Machine-learning estimates, not calculations

ML-predicted r²SCAN+rVV10 gives tetragonal CdZnTe2(100) [zincblende (110)] with a cubic LaTe(100) overlayer (remark: this method failed a lab check: work of separation) a work of separation of 0.8 J/m2.

ML-predicted r²SCAN+rVV10 gives orthorhombic YF3(010) with a hexagonal Tm(10-11) overlayer (remark: this method failed a lab check: work of separation) a work of separation of 1.2 J/m2.

ML-predicted r²SCAN+rVV10 gives NaCl-type PaN(111) with a cubic SrMg(111) overlayer a work of separation of 1.9 J/m2.

ML-predicted r²SCAN+rVV10 gives P21/c Co2Al9(001) on Fm-3m Ni(111) a work of separation of 4.2 J/m2.

ML-predicted r²SCAN+rVV10 predicts that NaCl-type TbN(100) with a cubic ScAl3(100) overlayer (remark: this method failed a lab check: work of separation) has a work of separation of 1.6 J/m2.

ML-predicted r²SCAN+rVV10 gives the V-terminated cubic perovskite-structured SrVO3(001)–Ni(111) interface (remark: this method has passed no lab check, and failed one on pairs that react) a work of separation of 1.8 J/m2.

ML-predicted r²SCAN+rVV10 predicts that cubic GeTe(111) with a β-Co(100) overlayer (remark: this method failed a lab check: work of separation) has a work of separation of 2.2 J/m2.

ML-predicted r²SCAN+rVV10 predicts that orthorhombic Cu2CdGeS4(110) with a fcc Cu(100) overlayer (remark: this method failed a lab check: work of separation) has a work of separation of 1.1 J/m2.

ML-predicted r²SCAN+rVV10 predicts that cubic SrTe(100) with a pyrochlore La2Sn2O7(100) overlayer has a work of separation of 1.3 J/m2.

ML-predicted r²SCAN+rVV10 predicts that orthorhombic SrZnO2(001) with an orthorhombic NiSi(111) overlayer (remark: this method failed a lab check: work of separation) has a work of separation of 2.2 J/m2.

ML-predicted r²SCAN+rVV10 predicts that the ζ-Fe2N-structured W2C(111)–Ir(111) interface (remark: this method has passed no lab check, and failed one on pairs that react) has a work of separation of 4.4 J/m2.

ML-predicted r²SCAN+rVV10 predicts that orthorhombic CaTiO3(001) with a face-centered cubic Al(111) overlayer (remark: this method failed a lab check: work of separation) has a work of separation of 1.2 J/m2.

ML-predicted r²SCAN+rVV10 gives Fm-3m HfC(100) on I4/mcm Mo2B(211) a work of separation of 3.4 J/m2.

ML-predicted r²SCAN+rVV10 gives cubic MgAg(110) with a tetragonal TiSb2(112) overlayer a work of separation of 1.5 J/m2.

ML-predicted r²SCAN+rVV10 predicts that cubic LaMg2(111) with a hexagonal MoP(10-10) overlayer has a work of separation of 3.1 J/m2.

ML-predicted r²SCAN+rVV10 gives Fm-3m Ir(110) on P42/mnm FeF2(001) (remark: this method failed a lab check: work of separation) a work of separation of 1.6 J/m2.

ML-predicted r²SCAN+rVV10 gives trigonal CaCd2Sb2(0001) with a face-centered cubic Pd(110) overlayer (remark: this method failed a lab check: work of separation) a work of separation of 2.7 J/m2.

ML-predicted r²SCAN+rVV10 predicts that hexagonal LiPd(0001) with a hexagonal TaS2(0001) overlayer has a work of separation of 2.8 J/m2.

ML-predicted r²SCAN+rVV10 predicts that rhombohedral RbLaS2(10-14) with a trigonal HfS2(0001) overlayer has a work of separation of 0.4 J/m2.

ML-predicted r²SCAN+rVV10 predicts that orthorhombic AlTaO4(001) with a hexagonal close-packed Os(10-10) overlayer (remark: this method failed a lab check: work of separation) has a work of separation of 1.8 J/m2.

ML-predicted r²SCAN+rVV10 gives body-centered tetragonal Pa(110) with an orthorhombic PdGe(011) overlayer a work of separation of 3.1 J/m2.

ML-predicted r²SCAN+rVV10 gives rhombohedral CdCN2(01-12) with a face-centered cubic Th(110) overlayer (remark: this method failed a lab check: work of separation) a work of separation of 1.5 J/m2.

ML-predicted r²SCAN+rVV10 predicts that monoclinic Pb2O3(100) with a trigonal Si3N4(10-10) overlayer has a work of separation of 2.2 J/m2.

ML-predicted r²SCAN+rVV10 gives the Li-terminated γ-LiAlO2-structured LiAlO2(101)–V(110) interface (remark: this method failed a lab check: a work of adhesion's change between two substrates) a work of separation of 1.1 J/m2.

ML-predicted r²SCAN+rVV10 predicts that tetragonal InGaAs2(100) [zincblende (110)] with a monoclinic MnPS3(001) overlayer has a work of separation of 0.3 J/m2.

ML-predicted r²SCAN+rVV10 predicts that tetragonal Cu2ZnGeSe4(001) with a cubic CaS(100) overlayer has a work of separation of 0.8 J/m2.

ML-predicted r²SCAN+rVV10 gives cubic Na2Se(111) with a cubic Nb3Ge(111) overlayer (remark: this method failed a lab check: work of separation) a work of separation of 1 J/m2.

ML-predicted r²SCAN+rVV10 gives La(111) on ZrN(001) (rock salt structure) (remark: this method has passed no lab check, and failed one on pairs that react) a work of separation of 2.1 J/m2.

ML-predicted r²SCAN+rVV10 predicts that tetragonal CuAu(110) with a rhombohedral Ti5Al2C3(0001) overlayer has a work of separation of 4.3 J/m2.

ML-predicted r²SCAN+rVV10 gives orthorhombic SrHfO3(001) with a tetragonal CdSnP2(110) overlayer a work of separation of 1.2 J/m2.

ML-predicted r²SCAN+rVV10 gives orthorhombic RuP2(010) with a hexagonal Pt2B(0001) overlayer (remark: this method failed a lab check: work of separation) a work of separation of 3.3 J/m2.

ML-predicted r²SCAN+rVV10 predicts that Ama2 Sr2SnS4(100) on F-43m AlSb(110) has a work of separation of 0.9 J/m2.